ML-hybrid DFT (HSE06) gives Hf3SnC2 [P63/mmc] a predicted band-gap energy of 0.00 eV. an ML model of a dielectric-dependent hybrid+SOC predicts that the β-Al$_{0.25}$In$_{0.25}$Ga$_{1.5}$O$_3$–β-(In$_{0.125}$Ga$_{0.875}$)$_2$O$_3$ heterointerface, strained to β-Al$_{0.5}$Ga$_{1.5}$O$_3$ (001) (remark: this method failed a lab check) has a valence band offset ΔE$_v$ (positive if lower in β-In$_{0.25}$Ga$_{1.75}$O$_3$) of 0.00 eV. ML-DD-RSH-CAM gives Nb on Hf's site in HfGe2O6 [C2/c] (remark: further charges may be stable) a (−/0) thermodynamic transition level above the valence band edge of 6.48 eV. ML-hybrid DFT (HSE06) gives As on Se's site in Mg2P2Se6 [R-3] (remark: further charges may be stable) a (−/0) thermodynamic transition level above the valence band edge of 1.22 eV. ML-DFT (r2SCAN) predicts that tetragonal PdIrO$_4$ [#109] has a predicted band-gap energy of 0.00 eV. ML-DFT (r2SCAN) gives the (110) surface of W2IrNb2 [I4/mmm] a specific surface energy of 2.72 J/m^2. ML-r2SCAN with HSE06 band edges gives TiSb2 on AlGaN2(0001) (remark: this method failed a lab check) a Schottky barrier height for electrons of 1.11 eV. ML-r2SCAN+rVV10 with HSE06 band edges predicts that Ge(110)/Sr$_2$Nb$_2$O$_7$(010) has a valence band offset ΔE$_v$ (positive if lower in Sr$_2$Nb$_2$O$_7$) of 3.90 eV. ML-DFT (r2SCAN) gives a BaSi$_3$/a-HfO$_2$ gate stack (remark: a learned potential made the glass) an unrelaxed work of adhesion of 1.60 J/m^2. ML-DFT (r2SCAN) gives a Ga$_3$Pt/a-ZrO$_2$ gate stack, with 7 O/nm² at the interface (remark: a learned potential made the glass; this method failed a lab check) an EWF of 4.48 eV. ML-DFT (r2SCAN) predicts that a crystalline Ni$_3$Al/a-Al$_2$O$_3$ gate stack, with 7 O/nm² at the interface (remark: a learned potential made the glass; this method failed a lab check) has an EWF of 5.50 eV. ML-HSE06+SOC gives the GaAsSb (62.5% Sb)–InAlAs (18.75% In) heterointerface, strained to AlAs (110) (remark: this method failed a lab check) a conduction band offset ΔE$_c$ (positive if lower in GaAs$_{0.375}$Sb$_{0.625}$) of 0.07 eV. ML-hybrid DFT (HSE06) predicts that monoclinic Li$_2$ThCl$_8$ [#12] has a predicted band-gap energy of 4.22 eV. ML-r2SCAN, quasi-harmonic to first order gives orthorhombic SrLaScTe$_4$ [#62] a mean linear thermal expansion coefficient at room temperature from r2SCAN of 14.0 10⁻⁶/K. ML-DFT (r2SCAN) gives hexagonal SrRh$_3$Cu$_2$ [#191] a plasma frequency of 3.75 eV. ML-r2SCAN+rVV10 gives RbCeTeSe [R3m] an incompressibility of 31.4 GPa. ML-HSE06+SOC predicts that the AlAsP (56.25% P)–AlGaAs (31.25% Al) heterointerface, strained to GaAs (001) (remark: this method failed a lab check) has a valence band offset ΔE$_v$ (positive if lower in Al$_{0.3125}$Ga$_{0.6875}$As) of -0.59 eV. ML-hybrid DFT (HSE06) gives tetragonal Ca$_3$GeO(110) [#140] (from the bulk band edges) an ionization potential (IP) of 1.89 eV. ML-DFT (r2SCAN) predicts that an isolated Cd solute atom in hexagonal Hf [#194] has a solution enthalpy referenced to the pure solute element of 0.14 eV. ML-r2SCAN+rVV10 predicts that the neutral Zr vacancy in rhombohedral ZrGe$_7$Te$_8$ [#160] (zirconium-rich environment) has a defect formation enthalpy ΔH$_f$ of 3.17 eV. ML-DFT (r2SCAN) predicts that Cs2H2GeP4O14 [P-1] has an effective hole mass of 13.6 m₀. ML-DFT (r2SCAN) gives tetragonal Ag$_2$HgSiTe$_4$ [#121] an electronic dielectric constant of 11.8. ML-r2SCAN+rVV10 gives amorphous Al44Ni27Mg16Hf13 oxide (remark: a learned potential made the glass) a Young's modulus (Y) of 136 GPa. ML-DFT (r2SCAN) predicts that rhombohedral TlBa$_2$F$_5$ [#160] has a ΔH$_f$ of -3.55 eV per atom.